LaTi2TaO8(11-1) slab (space group P2/c) | ML-DFT-r2SCAN | surface energy: 0.91 J m⁻²
gold(001)–copper aluminum oxide (01−12) interface | ML-r2SCAN+rVV10 with HSE06 band edges | n-type SBH: 1.96 eV
SnF2 (tin(II) fluoride) (space group Fm-3m) | ML-DFT-r2SCAN | G-modulus: 18.0 GPa
LiMgMn5Te8 (space group P3m1) | ML-DFT-r2SCAN | G-modulus: 11.9 GPa
Ti3Si(130) slab (space group P42/n) | ML-DFT-r2SCAN | surface energy: 2.15 J m⁻²
Sc24Mn2Cr3Ga4 (space group P-42m) | ML-DFT-r2SCAN | Drude plasma frequency: 1.19 eV
Ce3Nb2Si3 (space group P63/mcm) | ML-DFT-r2SCAN | E_f: -0.59 eV/atom
melt-quenched amorphous Y0.68Nb0.25Ta0.07O1.82 | ML-DFT-r2SCAN (remark: a learned potential made the glass) | dielectric constant κ (static): 20.9
Ir(001) on SiC(10−10) (4H structure) | ML-r2SCAN+rVV10 with HSE06 band edges | n-type SBH: 1.91 eV
NaSi2P3 (space group Cmc21), (P_Na + Na_P) defect complex, charge: 0 | ML-DFT-r2SCAN | formation energy of a close antisite pair: 2.65 eV
Sc5Ga3 (space group I4/mcm) | ML-r2SCAN+rVV10 | G-modulus: 45.7 GPa
melt-quenched amorphous silicon scandium oxynitride (Si0.64Sc0.36O1.171N0.433) | ML-DFT-r2SCAN (remark: a learned potential made the glass) | formation energy: -2.62 eV/atom
Fm-3m lanthanum phosphide (100)/P-3m1 MgO2H2(0001) interface, fit 2 | ML-r2SCAN+rVV10 (remark: this method failed a lab check) | work of separation per unit area: 0.42 J m⁻²
ZnGeAs2 (zinc germanium arsenide) (space group P21), (010)-oriented surface | ML-DFT-r2SCAN | VBM depth below vacuum: 5.09 eV
Cs2TiF6 (caesium hexafluorotitanate) (space group P-3m1) | ML-HSE06, on the structure from r2SCAN0 | electronic contribution to the relative permittivity at the HSE06 level: 2.27
I4/m Ti5Se4(100)/P2/c scandium niobate (110) interface, fit 3 | ML-r2SCAN+rVV10 with HSE06 band edges (remark: this method failed a lab check) | n-type SBH: 0.64 eV
Zr2Sc6Zn2GeC8 (space group R3m) | ML-DFT-r2SCAN | bulk resistivity at room temperature: 40.1 uOhm cm
dicalcium nitride/1L palladium disulfide contact | ML-r2SCAN+rVV10 with HSE06 band edges (remark: this method failed a lab check) | n-type SBH: 0.69 eV
La6P2OSe3 (space group C2/m) | ML-r2SCAN+rVV10 | E_f: -2.28 eV/atom
NbRuSb (space group F-43m), Cr_Sb center | ML-r2SCAN with HSE06 band edges (remark: further charges may be stable) | (+/0) defect level above the top of the valence band: 0.34 eV
Ti4Ga4Mo8C7N (space group P2) | ML-DFT-r2SCAN (remark: without LO-TO splitting) | maximum zone-center phonon frequency (no LO-TO splitting): 761 cm⁻¹
melt-quenched amorphous silicon boron aluminum oxynitride (Si0.45B0.31Al0.24O1.233N0.328) | ML-r2SCAN with HSE06's shift (remark: a learned potential made the glass; this method failed a lab check) | predicted Tauc optical gap: 5.80 eV
Fd-3m LaRh2(111)/Pmn21 silver thiophosphate (110) interface | ML-r2SCAN+rVV10 with HSE06 band edges (remark: this method failed a lab check) | n-type SBH: 0.89 eV
Fm-3m strontium sulfide (100) on top of Pm-3m potassium magnesium hydride (110) | ML-r2SCAN+rVV10 with HSE06 band edges | valence band lineup (SrS measured from KMgH3): 0.36 eV